Within ML-DFT-r2SCAN, tetragonal Ga2CO (I-42d, No. 122) is found to have an isotropic average of the lattice thermal conductivity tensor at 300 K without isotopic disorder (phonon Boltzmann equation, r2SCAN meta-GGA) of 25.6 W/(m K).
orthorhombic AlBe2HgCuTe5 (C222, No. 21) was studied in ML-DFT-r2SCAN, where its shear modulus μ equals 27.5 GPa.
Within ML-DFT-r2SCAN, monoclinic RbZnH2Rh2O6Br (P2/c, No. 13) (absolute temperature 300 K) is found to have a κ_lat without phonon-isotope scattering of 4.2 W/(m K).
Within ML-DFT-r2SCAN, a pair of Zn_Sn and Sn_Zn antisite defects in tetragonal Sn3ZnEu (I4mm, No. 107) (charge: 0) is found to have a ΔE for site exchange of a nearby atom pair of 0.49 eV.
A pair of Sr_Zn and Zn_Sr antisite defects in cubic ZnSr (Pm-3m, No. 221) (charge: 0) was studied in ML-DFT-r2SCAN, where its ΔE for site exchange of a nearby atom pair equals 2.36 eV.
Within ML-DFT-r2SCAN, the (1 0 5) surface plane of tetragonal Nb4Ta2Ba4O13 (I4/mmm, No. 139) is found to have a work function φ of 2.57 eV.
Within ML-r²SCAN+rVV10, tetragonal HfRb2I5Cl (I4mm, No. 107) is found to have an electron effective mass of 1.06 m_e.
Within ML-DFT-r2SCAN, trigonal Ga3Co2Fe (P-3m1, No. 164) is found to have a predicted band gap of 0.00 eV.
HfTaCP (P63mc) was studied in ML-DFT-PBEsol, where its electron-phonon resistivity at 300 K equals 17.5 micro-ohm cm.
Within ML-DFT-HSE06, a neutral O monovacancy (V_O) in rhombohedral InRbO2 (R-3m, No. 166) (O-rich limit) is found to have a defect formation enthalpy ΔH_f of 4.72 eV.
The (1 0 -1) surface plane of monoclinic CuCeBaS4 (P21/m, No. 11) was studied in ML-DFT-r2SCAN, where its work function φ equals 4.49 eV.
Within ML-r²SCAN+U, the (1 1 0) surface plane of monoclinic Mg2Te3O8 (C2/c, No. 15) (from the bulk band edges) is found to have an ionization potential of 6.55 eV.
hexagonal WCsO3F (P-6, No. 174) was studied in ML-DFT-r2SCAN, where its ΔH_f equals -2.59 eV/atom.
monoclinic Mo4Zr7HfN8 (P2/c, No. 13) was studied in ML-DFT-PBEsol, where its electron-phonon resistivity at 300 K equals 23.3 micro-ohm cm.
The (010) surface of Nb25Si18Sn12Mo25 (Cm) was studied in ML-DFT-r2SCAN, where its E_surf equals 2.25 J/m2.
Within ML-DFT-r2SCAN, VSc on top of a-ZrO2, with 7 interfacial O atoms per nm² (remark: a learned potential made the glass; this method failed a lab check) is found to have a Φ_m,eff of 3.50 eV.